amorphous Zr–In–Si–Se (47 at.% Zr, 15 at.% In, 11 at.% Si and 27 at.% Se) was studied in ML-r2SCAN+rVV10 (remark: a learned potential made the glass), where its formation energy E_f equals -0.80 eV/atom.
amorphous tantalum germanium oxide (Ge/(Ta+Ge) = 0.17) was studied in ML-r2SCAN+rVV10 (remark: a learned potential made the glass), where its formation energy E_f equals -2.83 eV/atom.
amorphous W–Ta (91 at.% W and 9 at.% Ta) was studied in ML-DFT-r2SCAN (remark: a learned potential made the glass), where its formation energy E_f equals 0.38 eV/atom.
Within ML-r2SCAN+rVV10, amorphous SiBaCaON (26.2 at.% Si, 9.8 at.% Ba, 3.1 at.% Ca, 52.4 at.% O and 8.5 at.% N) (remark: a learned potential made the glass) is found to have a formation energy E_f of -2.85 eV/atom.